ML-r2SCAN predicts that AgBMnO6Te(10-2) [P2_1, no. 4] has a surface energy per unit area of 0.57 J/m2.

ML-r2SCAN gives DyMg2Al3 [P4/mmm] a bulk resistivity at room temperature of 13.4 μΩ-cm.

ML-r2SCAN with HSE06 band edges predicts that the GaSb(001)–PtAl2 interface (remark: this method failed a lab check) has an n-SBH of 0.39 eV.

ML-HSE06 gives CaHSbO4·2H2O [Cc] an ε_inf of 2.68.

ML-r2SCAN gives amorphous WNiSi alloy (atomic ratio W:Ni:Si = 76:13:11) (remark: a learned potential made the glass) a density ρ of 16.39 g/cm3.

ML-r2SCAN gives Cd2O12SrTi4Zn [P-42m, no. 111] a hole effective mass of 1.90 m₀.

ML-r2SCAN+rVV10 with HSE06 band edges gives RbHgF3(100) [Pm-3m]/Ta3N5(001) [Cmcm] a band offset VBM(RbHgF3) − VBM(Ta3N5) of -1.37 eV.

ML-r2SCAN+rVV10 gives FrTe4Y(101) [P4/nbm, no. 125] (from the bulk band edges) a VBM depth below vacuum of 3.85 eV.

ML-r2SCAN predicts that FeMg2S4 [C2/m, no. 12] has a Drude plasma energy ħΩ_p of 1.32 eV.

ML-r2SCAN+rVV10 gives In(101) [I4/mmm] on a CuGaS2(110) [I-42d] substrate (remark: this method failed a lab check) a work of separation (WoS) of 0.69 J/m2.

ML-r2SCAN predicts that a dilute Mo impurity in face-centered cubic Au has a ΔH_sol (elemental solute reference) of 1.35 eV.

ML-HSE06 predicts that a-Ge–Sc–Al–O–N (19 at.% Ge, 13.2 at.% Sc, 6.6 at.% Al, 48.4 at.% O and 12.9 at.% N) (remark: a learned potential made the glass) has an estimated band gap including tail states of 4.03 eV.

ML-r2SCAN predicts that the (100) surface of LiWGa6 [P4/mmm] has a surface energy per unit area of 0.92 J/m2.

ML-r2SCAN+U predicts that Ba2Cr2Nb5O24V3 [P1, no. 1] (remark: without LO-TO splitting) has a highest-frequency Γ mode without LO–TO splitting of 930 cm^-1.

ML-r2SCAN gives Nb13Ta3 [Immm, no. 71] a K0 of 180 GPa.

ML-r2SCAN predicts that a neutral vacant silver site in Ag5Al4Ge4 [P-43m, no. 215] (Ag-rich conditions) has a formation energy E_f of 0.14 eV.

ML-r2SCAN with HSE06 band edges gives a nitrogen-on-oxygen substitution in BaBrHO [Pnma, no. 62] (in the growth limit that most favours this defect) (remark: further charges may be stable) a defect formation energy E^f for a mid-gap Fermi level of 3.34 eV.

ML-r2SCAN+rVV10 predicts that MoTe2O7 [P-1] has a K0 of 38.3 GPa.

ML-r2SCAN+rVV10 predicts that a-Zn18.1Ge9.2W8.1Al1.5O63.1 (remark: a learned potential made the glass) has a formation energy of -1.91 eV per atom.

ML-r2SCAN+rVV10 gives a-YGeSeS (atomic ratio Y:Ge:Se:S = 14:15:29:42) (remark: a learned potential made the glass) a density ρ of 3.70 g/cm3.

ML-r2SCAN gives amorphous FeTaBC alloy (atomic ratio Fe:Ta:B:C = 56:35:4:5) (remark: a learned potential made the glass; the modulus is about 15% above a fully relaxed glass's) an E-modulus of 156 GPa.

ML-r2SCAN+rVV10 gives Ca4GeP4 [P42/nmc] a mean κ_lat at 300 K with no phonon–isotope scattering (r2SCAN phonon BTE) of 4.3 W m⁻¹ K⁻¹.

ML-r2SCAN+U gives Bi3GaO7 [P2_1, no. 4] (remark: without LO-TO splitting) a highest-frequency Γ mode without LO–TO splitting of 646 cm^-1.

ML-HSE06 gives interstitial Zn in RbNaZnP2O7 [P21/c] (remark: further charges may be stable) a (+1/0) donor level above the valence band of 3.38 eV.

ML-r2SCAN gives B6Mg3Ni20 [Fm-3m, no. 225] a K0 of 211 GPa.

ML-r2SCAN with HSE06 band edges predicts that Zn on Bi's site in TbBi2O4Br [P4/mmm] (in the growth that favours it most) (remark: further charges may be stable) has a defect formation energy E^f for a mid-gap Fermi level of 1.58 eV.

ML-r2SCAN+rVV10 with HSE06 band edges predicts that ZnWO4(111) [P2/c]/AlGaAs2(100) [P-4m2] [zincblende (110)] has a band offset VBM(ZnWO4) − VBM(AlGaAs2) of -3.32 eV.

ML-r2SCAN gives AlNOZn(100) [Pmn2_1, no. 31] a surface energy per unit area of 1.78 J/m2.

ML-r2SCAN with HSE06 band edges predicts that a phosphorus-on-oxygen substitution in AlIn3O6 [R-3, no. 148] (in the growth limit that most favours this defect) (remark: further charges may be stable) has a defect formation energy E^f for a mid-gap Fermi level of 3.81 eV.

ML-r2SCAN with HSE06's shift predicts that a-Sn20.9Si10.5Ga2.4O66.3 (remark: a learned potential made the glass; this method failed a lab check) has an estimated Tauc-plot optical bandgap of 3.00 eV.

ML-r2SCAN predicts that Li-doped Al at 800 K has a grain boundary segregation free energy of -0.21 eV.

ML-r2SCAN+U predicts that CoO4Sr2Zn(11-21) [P3_121, no. 152] (from the bulk band edges) has a VBM depth below vacuum of 4.46 eV.